Estimates, from a fitted model

Columns: ML-estimated coefficient of thermal conductivity [W/(m K)]; ML-estimated Young's modulus [GPa]; ML-estimated formation enthalpy [eV/atom]
Ho3AsO7 1.9 190 -3.27
Ge0.07Sn0.93Sb4Te7 0.71 47 -0.18
LaScSe3 1.3 80 -2.10
CaGa2SnS6 1.3 50 -1.11
monoclinic CsGd(WO4)2 (C2/c) 2.6 90 -2.70
trigonal Bi2Cd2Yb (P-3m1) 1.5 46 -0.39
AgLu(WO4)2 1.9 100 -2.36
KTbSnS4 1.3 37 -1.45
cubic Zr0.6Ti0.4CoSb (F-43m) 12 200 -0.72
monoclinic Rb3InAs2 (C2/c) 0.9 22 -0.54
VI 3.2 39 -0.56
Ag2FeSb2Se5 0.54 47 -0.27
ZnSnP0.42As1.58 2.7 90 -0.26
W0.9Mo0.1Se2 25 90 -0.66
LaErYbLuSi4O14 3.5 180 -3.54
SnPbSe2 1.0 63 -0.46
Ba4ClO6F 1.1 55 -2.53
CsEu2H5 2.5 37 -0.58
LiY0.8Lu0.2F4 4.5 90 -4.06
Mg2Si0.9Ge0.1 4.7 110 -0.24
Ba2Sr3Sb4O15 1.8 180 -2.48
cubic Al0.52In0.48As (F-43m) 9 90 -0.44
Sc0.08Al0.92N 14 280 -1.66
CeFe4Pd12 21 160 -0.29
cubic NbO7Sm3 (Fm-3m) 1.0 190 -3.59
In2Fe 8 100 0.03
Tb2Se3 1.4 90 -2.11
RbGd2Ag5Te6 0.44 38 -0.79
CaAlPdF7 2.7 90 -3.26
K9BiTe6 0.65 20 -1.03
LiAlS2 10 60 -1.50
KRe 20 29 0.42